A fitted model's guesses for possibly hypothetical materials (not first-principles results):

Within ML-r2SCAN+rVV10 with HSE06 band edges, R-3 MgPSe3(0001) on Pnma SrY2O4(100) is found to have a valence band offset ΔE_v (positive if lower in SrY2O4) of -1.4 eV.

Fm-3m NaCl(100) on Cmcm SnSe(010) was studied in ML-r2SCAN+rVV10 with HSE06 band edges, where its valence band offset ΔE_v (positive if lower in SnSe) equals -3.3 eV.

P-3m1 MgBr2(0001) on Pmn21 Cu3AsS4(010) was studied in ML-r2SCAN+rVV10 with HSE06 band edges, where its valence band offset ΔE_v (positive if lower in Cu3AsS4) equals -2.3 eV.

Within ML-r2SCAN+rVV10 with HSE06 band edges, a film of LaAsTe(001) on BaAl2O4(0001) is found to have a valence band offset ΔE_v (positive if lower in BaAl2O4) of 4.0 eV.

F-43m CdTe(110) on Pm-3m LaAlO3(110), fit 2 was studied in ML-r2SCAN+rVV10 with HSE06 band edges, where its valence band offset ΔE_v (positive if lower in LaAlO3) equals 2.2 eV.

F-43m CdS(100) on P-3m1 BaMg2As2(10-11) was studied in ML-r2SCAN+rVV10 with HSE06 band edges, where its valence band offset ΔE_v (positive if lower in BaMg2As2) equals -1.2 eV.

Within ML-r2SCAN+rVV10 with HSE06 band edges, a film of PtF4(100) on TeO3(01-12) is found to have a valence band offset ΔE_v (positive if lower in TeO3) of 1.1 eV.

Within ML-r2SCAN+rVV10 with HSE06 band edges, a film of B6P(10-11) on RuSb2(010), coincidence cell 3 is found to have a valence band offset ΔE_v (positive if lower in RuSb2) of -1.1 eV.

Within ML-r2SCAN+rVV10 with HSE06 band edges, a film of c-BN(110) on SrTiO3(100), coincidence cell 2 is found to have a valence band offset ΔE_v (positive if lower in SrTiO3) of 0.7 eV.

Within ML-r2SCAN+rVV10 with HSE06 band edges, Fm-3m KF(100) on Pca21 Bi2MoO6(120) is found to have a valence band offset ΔE_v (positive if lower in Bi2MoO6) of -2.0 eV.

a film of SnSb2Te4(0001) on Mg2NF(001) was studied in ML-r2SCAN+rVV10 with HSE06 band edges, where its valence band offset ΔE_v (positive if lower in Mg2NF) equals 0.6 eV.

Within ML-r2SCAN+rVV10 with HSE06 band edges, a film of FeAs2(101) on Cu2ZnSiTe4(001) is found to have a valence band offset ΔE_v (positive if lower in Cu2ZnSiTe4) of -0.1 eV.

R-3m RbSmS2(0001) on R-3m CdCl2(0001) was studied in ML-r2SCAN+rVV10 with HSE06 band edges (remark: 4f levels left out), where its valence band offset ΔE_v (positive if lower in CdCl2) equals 4.7 eV.

a film of cubic PbTiO3(100) on rhombohedral Al2O3(0001) was studied in ML-r2SCAN+rVV10 with HSE06 band edges, where its valence band offset ΔE_v (positive if lower in Al2O3) equals 1.2 eV.

Within ML-r2SCAN+rVV10 with HSE06 band edges, a film of BaZnF4(010) on Cs2PtCl6(110) is found to have a valence band offset ΔE_v (positive if lower in Cs2PtCl6) of -1.2 eV.

Within ML-r2SCAN+rVV10 with HSE06 band edges, Imma MgB7(001) on R-3c TeO3(10-11) is found to have a valence band offset ΔE_v (positive if lower in TeO3) of 2.5 eV.